# Surrogate-model predictions for known or invented materials

Sm4Re3In5 (P21/m), (001) surface by ML-r²SCAN -> surface energy 1.00 J/m²